# Approximate values from a learned model for possibly hypothetical materials

1. K0.5Na0.5TaO3/LaInO3 on KTaO3(001): an ML model of a dielectric-dependent hybrid + SOC (remark: this method failed a lab check) ΔE_c (LaInO3 relative to K0.5Na0.5TaO3) 1.4 eV
2. AgTa0.75Nb0.25O3/LaScO3 heterostructure, coherently strained to (001)-oriented PrScO3: an ML model of a dielectric-dependent hybrid + SOC (remark: this method failed a lab check) ΔE_c (LaScO3 relative to AgTa0.75Nb0.25O3) 2.6 eV
3. BaTiO3/KTa0.5Nb0.5O3 heterostructure, coherently strained to (001)-oriented LaScO3: an ML model of a dielectric-dependent hybrid + SOC (remark: this method failed a lab check) ΔE_c (KTa0.5Nb0.5O3 relative to BaTiO3) -0.1 eV
4. Ca0.5Pb0.5SnO3/PbTiO3 heterostructure, coherently strained to (001)-oriented CaHfO3: an ML model of a dielectric-dependent hybrid + SOC (remark: this method failed a lab check) ΔE_c (PbTiO3 relative to Ca0.5Pb0.5SnO3) -0.6 eV
5. β-Al0.5In0.25Ga1.25O3/β-Al0.75Ga1.25O3 heterostructure, coherently strained to (−201)-oriented β-AlIn0.25Ga0.75O3: an ML model of a dielectric-dependent hybrid + SOC (remark: this method failed a lab check) ΔE_c (β-Al0.75Ga1.25O3 relative to β-Al0.5In0.25Ga1.25O3) 0.3 eV
6. LaAl0.25Sc0.75O3/LaAlO3 heterostructure, coherently strained to (001)-oriented YScO3: an ML model of a dielectric-dependent hybrid + SOC (remark: this method failed a lab check) ΔE_c (LaAlO3 relative to LaAl0.25Sc0.75O3) -0.8 eV
7. β-Al1.25In0.25Ga0.5O3/β-Al0.25Ga1.75O3 on β-AlGaO3(−201): an ML model of a dielectric-dependent hybrid + SOC (remark: this method failed a lab check) ΔE_c (β-Al0.25Ga1.75O3 relative to β-Al1.25In0.25Ga0.5O3) -0.6 eV
8. PbHfO3/K0.5Na0.5SbO3 heterostructure, coherently strained to (001)-oriented CaZr0.5Ge0.5O3: an ML model of a dielectric-dependent hybrid + SOC (remark: this method failed a lab check) ΔE_c (K0.5Na0.5SbO3 relative to PbHfO3) -2.1 eV
9. Sr0.5Pb0.5TiO3/KTa0.5Nb0.5O3 on KNbO3(001): an ML model of a dielectric-dependent hybrid + SOC (remark: this method failed a lab check) ΔE_c (KTa0.5Nb0.5O3 relative to Sr0.5Pb0.5TiO3) -0.3 eV
10. LaYO3/KTaO3 heterostructure, coherently strained to (001)-oriented Ca0.5Pb0.5HfO3: an ML model of a dielectric-dependent hybrid + SOC (remark: this method failed a lab check) ΔE_c (KTaO3 relative to LaYO3) -3.2 eV
11. β-Al1.5Ga0.5O3/β-Al1.25Ga0.75O3 heterostructure, coherently strained to (001)-oriented β-AlIn0.25Ga0.75O3: an ML model of a dielectric-dependent hybrid + SOC (remark: this method failed a lab check) ΔE_c (β-Al1.25Ga0.75O3 relative to β-Al1.5Ga0.5O3) -0.2 eV
12. β-Al1.5Ga0.5O3/β-Al0.75Ga1.25O3 heterostructure, coherently strained to (010)-oriented β-Ga2O3: an ML model of a dielectric-dependent hybrid + SOC (remark: this method failed a lab check) ΔE_c (β-Al0.75Ga1.25O3 relative to β-Al1.5Ga0.5O3) -0.7 eV
13. β-Al1.25In0.5Ga0.25O3/β-AlIn0.25Ga0.75O3 on β-Ga2O3(001): an ML model of a dielectric-dependent hybrid + SOC (remark: this method failed a lab check) ΔE_c (β-AlIn0.25Ga0.75O3 relative to β-Al1.25In0.5Ga0.25O3) 0.1 eV
14. β-Al1.5In0.5O3/β-Al0.25In0.25Ga1.5O3 on β-Ga2O3(010): an ML model of a dielectric-dependent hybrid + SOC (remark: this method failed a lab check) ΔE_c (β-Al0.25In0.25Ga1.5O3 relative to β-Al1.5In0.5O3) -0.8 eV
15. KTa0.5Sb0.5O3/SrTiO3 heterostructure, coherently strained to (001)-oriented SrTiO3: an ML model of a dielectric-dependent hybrid + SOC (remark: this method failed a lab check) ΔE_c (SrTiO3 relative to KTa0.5Sb0.5O3) -1.1 eV
16. β-Al0.75In0.5Ga0.75O3/β-Al1.5In0.25Ga0.25O3 on β-Al1.25Ga0.75O3(010): an ML model of a dielectric-dependent hybrid + SOC (remark: this method failed a lab check) ΔE_c (β-Al1.5In0.25Ga0.25O3 relative to β-Al0.75In0.5Ga0.75O3) 1.2 eV
17. LaSc0.5In0.5O3/La0.5Y0.5Al0.25Sc0.75O3 on Sr0.5Ca0.5SnO3(001): an ML model of a dielectric-dependent hybrid + SOC (remark: this method failed a lab check) ΔE_c (La0.5Y0.5Al0.25Sc0.75O3 relative to LaSc0.5In0.5O3) -0.1 eV
18. β-In0.25Ga1.75O3/β-AlIn0.25Ga0.75O3 heterostructure, coherently strained to (001)-oriented β-AlIn0.25Ga0.75O3: an ML model of a dielectric-dependent hybrid + SOC (remark: this method failed a lab check) ΔE_c (β-AlIn0.25Ga0.75O3 relative to β-In0.25Ga1.75O3) 0.7 eV
19. YScO3/Sr0.5Pb0.5ZrO3 heterostructure, coherently strained to (001)-oriented Sr0.5Pb0.5Hf0.5Sn0.5O3: an ML model of a dielectric-dependent hybrid + SOC (remark: this method failed a lab check) ΔE_c (Sr0.5Pb0.5ZrO3 relative to YScO3) -1.4 eV
20. LaAl0.5Y0.5O3/PbZrO3 heterostructure, coherently strained to (001)-oriented SrZr0.75Sn0.25O3: an ML model of a dielectric-dependent hybrid + SOC (remark: this method failed a lab check) ΔE_c (PbZrO3 relative to LaAl0.5Y0.5O3) -2.3 eV
21. LaGaO3/LaScO3 heterostructure, coherently strained to (001)-oriented LaGaO3: an ML model of a dielectric-dependent hybrid + SOC (remark: this method failed a lab check) ΔE_c (LaScO3 relative to LaGaO3) 0.6 eV
22. β-AlIn0.25Ga0.75O3/β-Al0.5In0.25Ga1.25O3 heterostructure, coherently strained to (010)-oriented β-Al1.25In0.5Ga0.25O3: an ML model of a dielectric-dependent hybrid + SOC (remark: this method failed a lab check) ΔE_c (β-Al0.5In0.25Ga1.25O3 relative to β-AlIn0.25Ga0.75O3) -0.4 eV
23. KNb0.25Sb0.75O3/YGa0.25Lu0.75O3 on SrZrO3(001): an ML model of a dielectric-dependent hybrid + SOC (remark: this method failed a lab check) ΔE_c (YGa0.25Lu0.75O3 relative to KNb0.25Sb0.75O3) 3.9 eV
24. CaTiO3/YSc0.25In0.75O3 on SrTiO3(001): an ML model of a dielectric-dependent hybrid + SOC (remark: this method failed a lab check) ΔE_c (YSc0.25In0.75O3 relative to CaTiO3) 1.8 eV
25. β-Al0.75Ga1.25O3/β-AlIn0.5Ga0.5O3 heterostructure, coherently strained to (010)-oriented β-Al1.25Ga0.75O3: an ML model of a dielectric-dependent hybrid + SOC (remark: this method failed a lab check) ΔE_c (β-AlIn0.5Ga0.5O3 relative to β-Al0.75Ga1.25O3) -0.9 eV
26. PbSn0.5Ti0.5O3/SrSnO3 on NdGaO3(001): an ML model of a dielectric-dependent hybrid + SOC (remark: this method failed a lab check) ΔE_c (SrSnO3 relative to PbSn0.5Ti0.5O3) 0.1 eV
27. K0.5Ag0.5Nb0.5Sb0.5O3/La0.5Bi0.5ScO3 heterostructure, coherently strained to (001)-oriented BaTi0.25Ge0.75O3: an ML model of a dielectric-dependent hybrid + SOC (remark: this method failed a lab check) ΔE_c (La0.5Bi0.5ScO3 relative to K0.5Ag0.5Nb0.5Sb0.5O3) 0.6 eV
28. Ca0.5Pb0.5SnO3/K0.5Na0.5SbO3 heterostructure, coherently strained to (001)-oriented KTaO3: an ML model of a dielectric-dependent hybrid + SOC (remark: this method failed a lab check) ΔE_c (K0.5Na0.5SbO3 relative to Ca0.5Pb0.5SnO3) -2.5 eV
29. Sr0.5Pb0.5SnO3/KTaO3 heterostructure, coherently strained to (001)-oriented YLuO3: an ML model of a dielectric-dependent hybrid + SOC (remark: this method failed a lab check) ΔE_c (KTaO3 relative to Sr0.5Pb0.5SnO3) -0.1 eV
30. Sr0.5Ca0.5TiO3/CaSnO3 heterostructure, coherently strained to (001)-oriented SrTiO3: an ML model of a dielectric-dependent hybrid + SOC (remark: this method failed a lab check) ΔE_c (CaSnO3 relative to Sr0.5Ca0.5TiO3) 0.6 eV
31. β-Al1.25In0.25Ga0.5O3/β-AlIn0.5Ga0.5O3 heterostructure, coherently strained to (010)-oriented β-Al0.25Ga1.75O3: an ML model of a dielectric-dependent hybrid + SOC (remark: this method failed a lab check) ΔE_c (β-AlIn0.5Ga0.5O3 relative to β-Al1.25In0.25Ga0.5O3) -0.8 eV
32. Sr0.5Ca0.5SnO3/LaInO3 heterostructure, coherently strained to (001)-oriented LaInO3: an ML model of a dielectric-dependent hybrid + SOC (remark: this method failed a lab check) ΔE_c (LaInO3 relative to Sr0.5Ca0.5SnO3) 1.4 eV